Machine-learning estimates, not calculations

* MgTe(10-10)/ε-GaSe(0001) interface: ML-estimated r2SCAN+rVV10 interface separation energy 0.2 J/m²
* Pt(111)–β-YF3-structured YF3(111) interface: ML-estimated r2SCAN+rVV10 (remark: this method failed a lab check: a work of adhesion's change between two substrates) work of interfacial separation per unit area 0.6 J/m²
* Ti5Se4(110)/BAsO4(100) interface: ML-estimated r2SCAN+rVV10 (remark: this method failed a lab check: work of separation) interface separation energy 0.7 J/m²
* Pd3Sn(100)/Pd(111) interface: ML-estimated r2SCAN+rVV10 interface separation energy 3.4 J/m²
* Pd(111)/NiF2(101) interface: ML-estimated r2SCAN+rVV10 (remark: this method failed a lab check: work of separation) interface separation energy 0.9 J/m²
* AlB2-type YSi2(10-11)/TiGa3(001) interface: ML-estimated r2SCAN+rVV10 interface separation energy 2.4 J/m²
* PbS(100)/AlSb(100) interface: ML-estimated r2SCAN+rVV10 interface separation energy 0.8 J/m²
* LaRh2(110)/TiAl3(112) interface: ML-estimated r2SCAN+rVV10 interface separation energy 3.5 J/m²
* Fm-3m SnF3(100) on Fm-3m MnO(100): ML-estimated r2SCAN+rVV10 interface separation energy 0.8 J/m²
* Os(0001)–anti-rutile-structured Ti2N(101) interface: ML-estimated r2SCAN+rVV10 (remark: this method has passed no lab check, and failed one on pairs that react) work of interfacial separation per unit area 4 J/m²
* I-4 Ni3P(110) on P4/nmm LaCuOSe(100): ML-estimated r2SCAN+rVV10 (remark: this method failed a lab check: work of separation) interface separation energy 1.2 J/m²
* K(111)/CaHBr(001) interface: ML-estimated r2SCAN+rVV10 (remark: this method failed a lab check: work of separation) interface separation energy 0.2 J/m²
* P6/mmm YCo5(10-10) on Cmcm HfSi2(001): ML-estimated r2SCAN+rVV10 interface separation energy 4.6 J/m²
* P63/mmc Pm(0001) on Pm-3m TiRe(100): ML-estimated r2SCAN+rVV10 interface separation energy 3.8 J/m²
* ZrN(100)/trigonal GeO2(10-10) interface: ML-estimated r2SCAN+rVV10 (remark: this method failed a lab check: work of separation) interface separation energy 3.1 J/m²
* ScAl3(111)/NiB(010) interface: ML-estimated r2SCAN+rVV10 interface separation energy 3 J/m²
* Im-3m Nb(100) on P-62m TaN(11-20): ML-estimated r2SCAN+rVV10 interface separation energy 3.9 J/m²
* Sr3Ti2O7(001)/Cu2CdSiSe4(010) interface: ML-estimated r2SCAN+rVV10 interface separation energy 0.4 J/m²
* Ce(111)–anti-CdI2-structured Ta2C(01−11) interface: ML-estimated r2SCAN+rVV10 (remark: this method has passed no lab check, and failed one on pairs that react) work of interfacial separation per unit area 3.2 J/m²
* Pt(001)–Nb-terminated aluminium diboride-structured NbB2(0001) interface: ML-estimated r2SCAN+rVV10 (remark: this method has passed no lab check, and failed one on pairs that react) work of interfacial separation per unit area 6.9 J/m²
* HoHg(110)/Y2O3(110) interface: ML-estimated r2SCAN+rVV10 (remark: this method failed a lab check: work of separation) interface separation energy 2.1 J/m²
* NiS(02-21)/Os(10-11) interface: ML-estimated r2SCAN+rVV10 interface separation energy 3.4 J/m²
* P63/mmc Sr(0001) on Fm-3m PrH2(111): ML-estimated r2SCAN+rVV10 interface separation energy 0.8 J/m²
* Tl(0001)–Si-terminated caesium chloride-structured RuSi(111) interface: ML-estimated r2SCAN+rVV10 (remark: this method has passed no lab check, and failed one on pairs that react) work of interfacial separation per unit area 1.3 J/m²
* Nb(110)–C40-structured NbSi2(0001) interface: ML-estimated r2SCAN+rVV10 (remark: this method has passed no lab check, and failed one on pairs that react) work of interfacial separation per unit area 4.6 J/m²
* Ti2GaN(10-10)/HgCdTe2(112) [zincblende (110)] interface: ML-estimated r2SCAN+rVV10 (remark: this method failed a lab check: work of separation) interface separation energy 1.1 J/m²
* tetragonal MoO2(100)/MgAl2Se4(0001) interface: ML-estimated r2SCAN+rVV10 (remark: this method failed a lab check: work of separation) interface separation energy 0.2 J/m²
* TaMoN(001)/CsAu(100) interface: ML-estimated r2SCAN+rVV10 (remark: this method failed a lab check: work of separation) interface separation energy 0.9 J/m²
* ThSe(100)/BaZnO2(01-12) interface: ML-estimated r2SCAN+rVV10 (remark: this method failed a lab check: work of separation) interface separation energy 1.7 J/m²
* Pb(111)–caesium chloride-structured RuSi(110) interface: ML-estimated r2SCAN+rVV10 (remark: this method has passed no lab check, and failed one on pairs that react) work of interfacial separation per unit area 1.5 J/m²
* In(110)/RuGa2(001) interface: ML-estimated r2SCAN+rVV10 (remark: this method failed a lab check: work of separation) interface separation energy 2 J/m²
* Ir(111)–HfO2(001) (tetragonal zirconia type) interface: ML-estimated r2SCAN+rVV10 (remark: this method failed a lab check: a work of adhesion's change between two substrates) work of interfacial separation per unit area 1.5 J/m²